ML-r2SCAN+rVV10 with HSE06 band edges predicts that MoTe2(0001) (P63/mmc) deposited on C(111) (Fd-3m) has a barrier height for holes going from the film to the substrate of 1.0 eV.
ML-r2SCAN+rVV10 with HSE06 band edges gives P-4m2 HgCdTe2(100) [zincblende (110)] on F-43m InP(100) a barrier height for holes going from the film to the substrate of 0.4 eV.
ML-r2SCAN+rVV10 with HSE06 band edges predicts that GeTe(110) (Fm-3m) deposited on LiCoO2(10-14) (R-3m) has a barrier height for holes going from the film to the substrate of 2.1 eV.
ML-r2SCAN+rVV10 with HSE06 band edges gives Al4C3(0001) (R-3m) deposited on TiO2(110) (P42/mnm) a barrier height for holes going from the film to the substrate of 2.6 eV.
ML-r2SCAN+rVV10 with HSE06 band edges predicts that Pb2OClF(001) (Cmme) deposited on Gd2O3(110) (Ia-3) (remark: 4f levels left out) has a barrier height for holes going from the film to the substrate of 0.0 eV.
ML-r2SCAN+rVV10 with HSE06 band edges predicts that P-3m1 Ba3MgNb2O9(01-11) on Fm-3m CsF(100) has a barrier height for holes going from the film to the substrate of 2.1 eV.
ML-r2SCAN+rVV10 with HSE06 band edges predicts that P42/mnm MgF2(110) on I4/mmm Ca4As2O(001) has a barrier height for holes going from the film to the substrate of -6.6 eV.
ML-r2SCAN+rVV10 with HSE06 band edges gives ZnS(111)A (F-43m) deposited on GaN(0001)A (P63mc), lattice match 2 a barrier height for holes going from the film to the substrate of 0.3 eV.
ML-r2SCAN+rVV10 with HSE06 band edges predicts that Ba2MgWO6(110) (Fm-3m) deposited on Sr2Si(100) (Pnma) has a barrier height for holes going from the film to the substrate of -3.9 eV.
ML-r2SCAN+rVV10 with HSE06 band edges predicts that Cu2O(111) (Pn-3m) deposited on SrZnO2(001) (Pnma), lattice match 3 has a barrier height for holes going from the film to the substrate of 1.8 eV.
ML-r2SCAN+rVV10 with HSE06 band edges gives MgAl2O4(111) (Fd-3m) deposited on Y2O3(110) (Ia-3) a barrier height for holes going from the film to the substrate of -0.1 eV.
ML-r2SCAN+rVV10 with HSE06 band edges predicts that P3121 BeF2(10-10) on P4/nmm PbBrF(001) has a barrier height for holes going from the film to the substrate of -4.3 eV.
ML-r2SCAN+rVV10 with HSE06 band edges gives GaAs(100) (F-43m) deposited on SrHfO3(010) (Pnma) a barrier height for holes going from the film to the substrate of 2.8 eV.
ML-r2SCAN+rVV10 with HSE06 band edges predicts that Si2N2O(110) (Cmc21) deposited on CdSe(10-10) (P63mc) has a barrier height for holes going from the film to the substrate of -1.3 eV.
ML-r2SCAN+rVV10 with HSE06 band edges predicts that Ca4Bi2O(001) (I4/mmm) deposited on Rb2PtS2(013) (Immm), lattice match 3 has a barrier height for holes going from the film to the substrate of 1.7 eV.
ML-r2SCAN+rVV10 with HSE06 band edges gives Pnma NdScO3(001) on Fm-3m K2PdCl6(110) (remark: 4f levels left out) a barrier height for holes going from the film to the substrate of 0.9 eV.